ML estimates for possibly hypothetical materials (not first-principles results).

BiCoNa11Nb3O16 [#8] was studied in ML-r2SCANh, where its predicted direct band gap equals 2.88 eV.

Within ML-HSE, C4H4N8 [#14] is found to have a predicted direct band gap of 3.86 eV.

Within ML-HSE, AlNbO3 [#12] is found to have a predicted direct band gap of 1.91 eV.

F5MnNa [#59] was studied in ML-r2SCAN+U, where its predicted direct band gap equals 2.47 eV.

F6NaRh [#225] was studied in ML-HSE, where its predicted direct band gap equals 2.09 eV.

Cd2Ge6MgS12Si3 [#2] was studied in ML-r2SCAN+rVV10, where its predicted direct band gap equals 1.57 eV.

Within ML-r2SCAN+U, F6RuV [#148] is found to have a predicted direct band gap of 0.52 eV.

Sr2CuF6 [Cmce] was studied in ML-HSE, where its predicted direct band gap equals 5.65 eV.

RbLiHgS2 [I-4m2] was studied in ML-HSEsol, where its predicted direct band gap equals 2.06 eV.

AlAuTe2 [#122] was studied in ML-HSE, where its predicted direct band gap equals 1.24 eV.

Within ML-r²SCAN, As4N5 [#137] is found to have a predicted direct band gap of 1.80 eV.

Na2PrSbTe5Zn [#2] was studied in ML-r2SCAN+rVV10 (remark: 4f levels left out), where its predicted direct band gap equals 1.40 eV.

ordered Mg2Si0.75Ge0.25 [#221] was studied in ML-HSE, where its predicted direct band gap equals 0.94 eV.

F40Ir7K8Tc [#1] was studied in ML-r²SCAN, where its predicted direct band gap equals 0.59 eV.

Br2Mn2S [#63] was studied in ML-r2SCAN+rVV10, where its predicted direct band gap equals 2.37 eV.

strontium monoaluminate (SrAl2O4) [#19] was studied in ML-HSE, where its predicted direct band gap equals 6.00 eV.

Within ML-r²SCAN, Ge2Li4O7Rb2 [#4] is found to have a predicted direct band gap of 4.58 eV.

AuGaRb2S6 [#1] was studied in ML-r2SCAN+rVV10, where its predicted direct band gap equals 2.27 eV.

CrGa2Li3O6 [#12] was studied in ML-r2SCAN+U+rVV10, where its predicted direct band gap equals 4.13 eV.

Within ML-HSE06+D3, BiS3Sb [#62] is found to have a predicted direct band gap of 1.82 eV.

C8H14N2O7S2 [#13] was studied in ML-r²SCAN, where its predicted direct band gap equals 3.97 eV.

Ga4S4Sn [#205] was studied in ML-r²SCAN, where its predicted direct band gap equals 2.41 eV.

ordered BaSn0.5Ge0.5O3 [#62] was studied in ML-r²SCAN, where its predicted direct band gap equals 1.50 eV.

C6H14Bi2I8Ge2O4Se2 [#4] was studied in ML-r2SCAN+rVV10, where its predicted direct band gap equals 2.31 eV.

Within ML-HSE, GaS6Sm3 [#58] (remark: 4f levels left out) is found to have a predicted direct band gap of 1.72 eV.

Within ML-r²SCAN, O4PtTe [#14] is found to have a predicted direct band gap of 0.44 eV.

CuSe2Y [#166] was studied in ML-r2SCAN+rVV10, where its predicted direct band gap equals 2.22 eV.

Within ML-r²SCAN, Fe3InN4 [#215] is found to have a predicted direct band gap of 0.57 eV.

Cs5K4NaTlCl11 [P-3m1] was studied in ML-HSE, where its predicted direct band gap equals 5.23 eV.

Within ML-r2SCAN+rVV10, Mg2SSe [P4/nmm] is found to have a predicted direct band gap of 2.90 eV.

Within ML-r2SCAN+rVV10, C10H18O4Pb [#2] is found to have a predicted direct band gap of 4.73 eV.

Within ML-HSE, K2TaNbTe4 [Pmmn] is found to have a predicted direct band gap of 0.94 eV.